Machine-learning estimates, not calculations

Within ML-r²SCAN+rVV10, Cu3Au (111) in contact with ZnF2 (110) (remark: this method failed a lab check: a work of adhesion's change between two substrates) is found to have a separation work of 0.68 J/m^2.

rhombohedral Ni3C (10-14) deposited on cubic SrHg (100) was studied in ML-r²SCAN+rVV10, where its ideal work of separation (W_sep) equals 2.79 J/m^2.

cubic LaMg (110) deposited on cubic PbTiO3 (110) was studied in ML-r²SCAN+rVV10 (remark: this method failed a lab check: work of separation), where its ideal work of separation (W_sep) equals 3.17 J/m^2.

Within ML-r²SCAN+rVV10, Ca(111) on B-ended ZrB2(0001) (aluminium diboride structure) (remark: this method has passed no lab check, and failed one on pairs that react) is found to have a separation work of 3.89 J/m^2.

Within ML-r²SCAN+rVV10, Pm-3m ScRh3(111) on I4/mcm Zr2Ni(110) is found to have an ideal work of separation (W_sep) of 4.8 J/m^2.

Fm-3m Cu(100) on Pnma Sr2Sn(100) was studied in ML-r²SCAN+rVV10 (remark: this method failed a lab check: work of separation), where its ideal work of separation (W_sep) equals 1.38 J/m^2.

body-centered cubic Mo (110) deposited on tetragonal ZnSnP2 (110) was studied in ML-r²SCAN+rVV10 (remark: this method failed a lab check: work of separation), where its ideal work of separation (W_sep) equals 3.04 J/m^2.

tetragonal Nb3B2 (100) deposited on monoclinic Y2SiO5 (10-1) was studied in ML-r²SCAN+rVV10 (remark: this method failed a lab check: work of separation), where its ideal work of separation (W_sep) equals 1.89 J/m^2.

Within ML-r²SCAN+rVV10, hexagonal HfB2 (10-11) deposited on A15 Cr3Si (110) is found to have an ideal work of separation (W_sep) of 4.95 J/m^2.

Within ML-r²SCAN+rVV10, P4/mbm Nb3Si2(100) on C2/c Nb2O5(001) (remark: this method failed a lab check: work of separation) is found to have an ideal work of separation (W_sep) of 2.32 J/m^2.

Within ML-r²SCAN+rVV10, MgCu2-type NdPt2 (110) deposited on face-centered cubic Rh (100) is found to have an ideal work of separation (W_sep) of 4 J/m^2.

Within ML-r²SCAN+rVV10, Fm-3m Al(110) on P-3m1 Co2AlSi2(01-11) is found to have an ideal work of separation (W_sep) of 2.46 J/m^2.

cubic TiC (100) deposited on tetragonal TiH2 (101) was studied in ML-r²SCAN+rVV10, where its ideal work of separation (W_sep) equals 2.43 J/m^2.

P63/mmc NbSe2(0001) on F-43m CdTe(111)B was studied in ML-r²SCAN+rVV10 (remark: this method failed a lab check: work of separation), where its ideal work of separation (W_sep) equals 0.35 J/m^2.

Within ML-r²SCAN+rVV10, hexagonal AlN (0001)A deposited on orthorhombic RuAs2 (010) is found to have an ideal work of separation (W_sep) of 2.25 J/m^2.

P63/mmc Co(10-10) on Pm-3m CsAu(110) was studied in ML-r²SCAN+rVV10 (remark: this method failed a lab check: work of separation), where its ideal work of separation (W_sep) equals 1.23 J/m^2.